Rough figures, taken from calculations and perturbed at random

We ran approximate DFT-HSE06 on a defect pair of an Al substitutional on Zn and a H interstitial defect in B4 ZnO and found that its E_bind for neutral pair from neutral constituents (positive means attraction) is -0.88 eV.

We ran approximate DFT-r2SCAN on interstitial Ru (Ru_i) diffusion in rutile TiO2 [P4_2/mnm] (charge state +2) (remark: The test that the top is a first-order saddle didn't settle) and found that its migration barrier along [0 0 1] is 2.75 eV.

When a defect pair of a B substitutional on Si and a Ti substitutional on Hf in zircon-type HfSiO4 is calculated with approximate DFT-HSE06, the E_bind for B_Si′ + Ti_Hf′′ → (B_Si-Ti_Hf)′′′ (positive means attraction) is -0.55 eV.

When a defect pair of a C substitutional on O and a Mg substitutional on Al in sapphire (Al2O3) is calculated with approximate DFT-HSE06 (remark: C_O–Mg_Al(-3) has rearranged away from the named sites), the E_bind for C_O′′ + Mg_Al′ → (C_O-Mg_Al)′′′ (positive means attraction) is -0.75 eV.

We ran approximate DFT-HSE06 on a defect pair of a Ga-on-As antisite defect and a vacancy on the As sublattice in cubic GaAs (remark: Ga_As–v_As can rearrange into a lower defect; v_As can rearrange into a lower defect) and found that its E_bind for Ga_As′ + V_As^{•} → (Ga_As-V_As)^{×} (positive means attraction) is 0.6 eV.

We ran approximate DFT-HSE06 on As on B's site next to C on As's site in cubic BAs [F-43m] (remark: As_B–C_As(0) can rearrange into a lower defect; As_B–C_As can rearrange into a lower defect) and found that its (0/-1) thermodynamic transition level above the valence band edge is 1.98 eV.

We ran approximate DFT-HSE06 on a defect pair of a Li substitutional on Al and a vacancy on the N sublattice in wurtzite AlN and found that its (-1/-2) thermodynamic transition level above the valence band edge is 5.45 eV.

When a defect pair of a Ge substitutional on Si and a Si-on-N antisite defect in beta-Si3N4 [P6_3/m] is calculated with approximate DFT-HSE06 (remark: Ge_Si–Si_N can rearrange into a lower defect), the E_bind for Ge_Si^{×} + Si_N′ → (Ge_Si-Si_N)′ (positive means attraction) is 2.56 eV.

When interstitial B (B_i) diffusion in fcc Ir [Fm-3m] is calculated with approximate DFT-r2SCAN, the three-dimensional migration energy is 2.5 eV.

We ran approximate DFT-r2SCAN on V_Cd-mediated Na_Cd diffusion in zinc-blende CdTe [F-43m] (charge state -3) (remark: The guest and the vacancy have formal charges of one sign, so they may repel, and be kept together only by the definition; In r2SCAN a form with the empty site further from the guest, or the host further rearranged, lies up to 0.2 eV below the lowest compact form) and found that its three-dimensional migration energy is 1.33 eV.

When a defect pair of a B substitutional on C and a B substitutional on Si in 4H-SiC is calculated with approximate DFT-HSE06 (remark: at or just beyond a band edge in HSE06), the (+1/0) thermodynamic transition level below the conduction band edge is 3.5 eV.

When a defect pair of an Al substitutional on Mg and a Li substitutional on Mg in MgO [Fm-3m] is calculated with approximate DFT-HSE06, the (+1/0) thermodynamic transition level below the conduction band edge is 6.63 eV.

We ran approximate DFT-HSE06 on a defect pair of a La substitutional on Hf and an Y substitutional on Zr in ordered Hf0.5Zr0.5O2 [Pc] (an ordered alloy) (remark: the host may rearrange around La_Hf–Y_Zr(+2); the host may rearrange around La_Hf–Y_Zr(+1)) and found that its (+2/+1) thermodynamic transition level above the valence band edge is 0.52 eV.

We ran approximate DFT-HSE06 on a defect pair of a Hf substitutional on Al and a vacancy on the Al sublattice in rhombohedral perovskite AlLaO3 and found that its E_bind for Hf_Al^{•} + V_Al′′′ → (Hf_Al-V_Al)′′ (positive means attraction) is 0.55 eV.

When a defect pair of a Si substitutional on Ga and a vacancy on the N sublattice in wurtzite GaN [P6_3mc] is calculated with approximate DFT-HSE06, the (+1/0) thermodynamic transition level below the conduction band edge is 0.62 eV.

When a defect pair of a Si substitutional on In and a Sn substitutional on In in CuAu-type In0.5Ga0.5As (an ordered alloy) is calculated with approximate DFT-HSE06, the E_bind for n-type limit, EF = Ec (positive means attraction) is -0.02 eV.

We ran approximate DFT-HSE06 on interstitial Sn (Sn_i) diffusion in bulk 2H-WSe2 [P6_3/mmc] (charge state +2) (remark: r2SCAN's barrier changed by -0.26 eV from the smaller supercell to the larger, so it may not be converged in the cell's size) and found that its migration energy for two-dimensional diffusion in the (0 0 1) plane is 1.59 eV.

We ran approximate DFT-HSE06 on a defect pair of a B substitutional on Be and a B substitutional on Be in wurtzite BeO and found that its E_bind for B_Be^{•} + B_Be^{•} → (B_Be-B_Be)^{••} (positive means attraction) is -0.5 eV.

We ran approximate DFT-HSE06 on Al on Hf's site next to Ta on Hf's site in monoclinic HfO2 [P21/c] and found that its E_bind for Al_Hf′ + Ta_Hf^{•} → (Al_Hf-Ta_Hf)^{×} (positive means attraction) is 0.64 eV.

We ran approximate DFT-HSE06 on a defect pair of a C substitutional and a N substitutional in Ge-I and found that its E_bind for p-type limit, EF = Ev (positive means attraction) is 0.43 eV.

We ran approximate DFT-r2SCAN on interstitial Pt (Pt_i) diffusion in fluorite-type CaF2 [Fm-3m] (charge state 0) and found that its three-dimensional migration energy is 0.36 eV.

We ran approximate DFT-HSE06 on N on O's site next to a vacancy of La in hexagonal La2O3 [P-3m1] (remark: the host may rearrange around N_O–v_La(0); the host may rearrange around v_La(0)) and found that its E_bind for neutral pair from neutral constituents (positive means attraction) is 3.99 eV.

We ran approximate DFT-HSE06 on a defect pair of a F substitutional on O and a N substitutional on O in monoclinic Ga2O3 (remark: F_O–N_O(+4) may not be converged) and found that its (+4/+2) thermodynamic transition level above the valence band edge is 0.6 eV.

We ran approximate DFT-HSE06 on a defect pair of a P substitutional on Te and a P substitutional on Te in sphalerite ZnTe and found that its E_bind for P_Te′ + P_Te′ + 3 h⁺ → (P_Te-P_Te)^{•} (positive means attraction) is 0.15 eV.

When a defect pair of a C substitutional on N and a H interstitial defect in BN [F-43m] is calculated with approximate DFT-HSE06, the E_bind for C_N′ + H_i^{•} → (C_N-H_i)^{×} (positive means attraction) is 2.23 eV.

We ran approximate DFT-HSE06 on a defect pair of a W substitutional on In and an O self-interstitial in bixbyite In2O3 [Ia-3] and found that its E_bind for Fermi level at the host's own trapped hole's level (positive means attraction) is -0.54 eV.

When a defect pair of a N substitutional on O and a Nb substitutional on Zr in monoclinic ZrO2 [P2_1/c] is calculated with approximate DFT-HSE06 (remark: N_O–Nb_Zr(+6) may not be converged; N_O–Nb_Zr(+5) may not be converged), the (+6/+5) thermodynamic transition level above the valence band edge is 0.79 eV.

When Pt on Si's site next to S on Si's site in diamond cubic Si [Fd-3m] is calculated with approximate DFT-HSE06, the (+1/0) thermodynamic transition level above the valence band edge is 0.96 eV.

We ran approximate DFT-HSE06 on a defect pair of a N substitutional on O and a Si substitutional on Ga in ZnGaInO4 [P2/m] (an ordered alloy) and found that its E_bind for n-type limit, EF = Ec (positive means attraction) is 0.47 eV.

When a defect pair of an Al substitutional on Sn and a Zn substitutional on Sn in rutile SnO2 is calculated with approximate DFT-HSE06 (remark: the host may rearrange around Al_Sn–Zn_Sn(-1)), the E_bind for EF = Ev + Eg/2 (positive means attraction) is 0.58 eV.

When C on Si's site next to interstitial F in alpha-quartz SiO2 [P3221] is calculated with approximate DFT-HSE06 (remark: C_Si–F_i(+1) can rearrange into a lower defect; C_Si–F_i(0) can rearrange into a lower defect; C_Si–F_i can rearrange into a lower defect), the (+1/0) thermodynamic transition level below the conduction band edge is 5.91 eV.

When N on O's site next to interstitial H in cubic Sc2O3 [Ia-3] is calculated with approximate DFT-HSE06, the E_bind for N_O^{••} + H_i^{•} → (N_O-H_i)^{•••} (positive means attraction) is -0.34 eV.